| Formula | Space group | Theory | Visible light transmission (VLT) through a 10 nm film [%] |
|---|---|---|---|
| Mg2ZrCu9 intermetallic | R-3m | ML-r²SCAN | 28.8 |
| LaRu2Zn2 intermetallic | I4/mmm | ML-r²SCAN | 18.1 |
| SnAu4Zn8 intermetallic | Pmm2 | ML-r²SCAN | 18.1 |
| GaNb6Mn6GeC3 | R3m | ML-r²SCAN | 19.3 |
| YZrBiAs | Cm | ML-r²SCAN | 29.5 |
| gold bismuth sulfide (AuBiS) | Pmn2_1 | ML-r2SCAN+rVV10 | 26.3 |
| Mg12Ga2IrPt | P63mc | ML-r²SCAN | 17.3 |
| niobium aluminum antimonide (Nb6AlSb2) | P-62m | ML-r²SCAN | 20.5 |
| CaYPd4Cu2 intermetallic | P-6m2 | ML-r²SCAN | 33.4 |
| zirconium magnesium aluminum carbide (Zr4MgAlC2) | P-6m2 | ML-r²SCAN | 37.6 |
| La7Co2Zn2 | Cmmm | ML-r²SCAN | 23.2 |
| W3Pt2 intermetallic | C2/m | ML-r²SCAN | 15.2 |
| V4Mo2O | I4/mmm | ML-r²SCAN | 14.9 |
| Ca3CuAu3 intermetallic | Cmcm | ML-r²SCAN | 40.5 |
| Ca2IrC2 | P-3m1 | ML-r²SCAN | 47.7 |
| AgAu4Zn8 intermetallic | Pmm2 | ML-r²SCAN | 20.0 |